Surrogate-model predictions

Crystal; Functional; Remark; Ideal work of separation [J m-2]
Rh(111) (Fm-3m) covered by Pt₂Si(112) (I4/mmm); ML-predicted r2SCAN+rVV10; -; 3.76
RbCl(110) (Fm-3m) covered by LaOF(100) (P4/nmm); ML-predicted r2SCAN+rVV10; -; 0.42
Tm(0001) (P6₃/mmc) covered by Co₂Si(001) (Pnma); ML-predicted r2SCAN+rVV10; -; 4.03
CuAlO₂(11-20) (P6₃/mmc) covered by MoO₂(10-1) (P2₁/c); ML-predicted r2SCAN+rVV10; this method failed a lab check: work of separation; 1.56
Rh(001)/LiGaO₂(010) stack; ML-predicted r2SCAN+rVV10; this method failed a lab check: a work of adhesion's change between two substrates; 1.78
Bi₂Te₃(0001) (R-3m) covered by FePt(101) (P4/mmm); ML-predicted r2SCAN+rVV10; this method failed a lab check: work of separation; 1.05
CaSO₄(010) (Cmcm) covered by PdGa(100) (P2₁3); ML-predicted r2SCAN+rVV10; this method failed a lab check: work of separation; 0.37
P21212 Pd7Se4(100) on Pm-3m RuAl(100); ML-predicted r2SCAN+rVV10; -; 3.6